Q: What does ML-DFT (r2SCAN) give for Th2Te3O11 (P21/c)?
A: The electron DOS mass mde is 2.49 m₀.

Task: estimate the ML-DFT (r2SCAN) result for Be2InAlO5 (P21/c).
Answer: electron DOS mass mde 0.43 m₀

Task: estimate the ML-r2SCAN+rVV10 result for N14H28Cu2O20 (P-1).
Answer: electron DOS mass mde 11.4 m₀

Task: estimate the ML-r2SCAN+rVV10 result for Cs2NaRhI4Br2 (Pm).
Answer: electron DOS mass mde 1.21 m₀

Task: estimate the ML-r2SCAN+rVV10 result for Cs2RbPb2Cl7 (C2/m).
Answer: electron DOS mass mde 0.91 m₀

Task: estimate the ML-DFT (r2SCAN) result for RbBaAlH6 (Imma).
Answer: electron DOS mass mde 0.69 m₀

Q: What does ML-r2SCAN+U give for BaCaO3 (C2)?
A: The electron DOS mass mde is 1.75 m₀.

Q: What does ML-r2SCAN+rVV10 give for CoFeO2(OH)2 (P31)?
A: The electron DOS mass mde is 11.7 m₀.

Task: estimate the ML-DFT (r2SCAN) result for Rb2MoS2(As2S7) (C2/c).
Answer: electron DOS mass mde 5.1 m₀

Task: estimate the ML-DFT (r2SCAN) result for GaBa3IrO6 (R-3c).
Answer: electron DOS mass mde 0.54 m₀

Q: What does ML-DFT (r2SCAN) give for Cs2RbInF6 (Fm-3m)?
A: The electron DOS mass mde is 0.50 m₀.

Q: What does ML-r2SCAN+rVV10 give for C7H6INO (P21/c)?
A: The electron DOS mass mde is 6.4 m₀.

Q: What does ML-r2SCAN+rVV10 give for Fr2CaPaSe4 (P2/m)?
A: The electron DOS mass mde is 3.5 m₀.

Q: What does ML-r2SCAN+rVV10 give for As2Se2O (R3m)?
A: The electron DOS mass mde is 0.72 m₀.

Task: estimate the ML-DFT (r2SCAN) result for Tl2HgP2S5 (Cmce).
Answer: electron DOS mass mde 1.06 m₀

Q: What does ML-r2SCAN+U give for Sr2InMoO6 (I4/mmm)?
A: The electron DOS mass mde is 4.0 m₀.

Q: What does ML-DFT (r2SCAN) give for CsB15 (I212121)?
A: The electron DOS mass mde is 0.77 m₀.

Task: estimate the ML-r2SCAN+rVV10 result for Ga4O5F2 (C2/m).
Answer: electron DOS mass mde 0.34 m₀

Task: estimate the ML-r2SCAN+rVV10 result for RbNaAc2Br4O2 (Pm).
Answer: electron DOS mass mde 0.38 m₀

Q: What does ML-DFT (r2SCAN) give for NiCuAl2S4 (P1)?
A: The electron DOS mass mde is 5.3 m₀.

Q: What does ML-r2SCAN+rVV10 give for Ga12H8Br2CoN4 (Cm)?
A: The electron DOS mass mde is 2.41 m₀.

Q: What does ML-DFT (r2SCAN) give for CaSeO3 (calcium selenite) (P-1)?
A: The electron DOS mass mde is 3.6 m₀.

Task: estimate the ML-r2SCAN+rVV10 result for KAl2O2N (Amm2).
Answer: electron DOS mass mde 0.41 m₀

Task: estimate the ML-r2SCAN+rVV10 result for RbH (rubidium hydride) (Cmcm).
Answer: electron DOS mass mde 0.99 m₀

Q: What does ML-DFT (r2SCAN) give for Sr3O(CO4) (I4/mcm)?
A: The electron DOS mass mde is 1.12 m₀.

Q: What does ML-r2SCAN+U+rVV10 give for WF4 (tungsten tetrafluoride) (P42/mnm)?
A: The electron DOS mass mde is 13.9 m₀.

Q: What does ML-DFT (r2SCAN) give for CaGaSbO (P63mc)?
A: The electron DOS mass mde is 1.22 m₀.

Q: What does ML-DFT (r2SCAN) give for Cs4ZnU3O12 (Im-3m)?
A: The electron DOS mass mde is 25.0 m₀.

Q: What does ML-r2SCAN+U give for UCoSbO6 (P1)?
A: The electron DOS mass mde is 19.8 m₀.

Q: What does ML-DFT (r2SCAN) give for Ca6CePt2Br16Cl8 (P-1)?
A: The electron DOS mass mde is 20.4 m₀.

Q: What does ML-r2SCAN+rVV10 give for NbP4S10Br5 (P-1)?
A: The electron DOS mass mde is 6.5 m₀.

Q: What does ML-r2SCAN+rVV10 give for C10H16BrN3 (Cc)?
A: The electron DOS mass mde is 7.4 m₀.